Estimates, from a fitted model

Columns: ML-estimated characteristic Debye temperature [kelvins]; ML-estimated bulk modulus [GPa]; ML-estimated highest zone-centre phonon frequency [wavenumbers]
KCo$_{2}$Sb$_{2}$ is 210, 40.4, 270
LaMn$_{2}$Ni$_{2}$ is 220, 76, 260
O$_{0.94}$Cu$_{0.06}$ is 250, 11.2, 1400
Mo$_{5}$P$_{0.45}$B$_{2.55}$ is 530, 296, 620
EuZn$_{2}$In$_{2}$ is 220, 47.7, 170
LaRe$_{2}$Ta$_{2}$ is 220, 164, 230
HoRuC$_{2}$ is 440, 192, 1000
Ba8Hf3Al2GeO19 is 370, 117, 820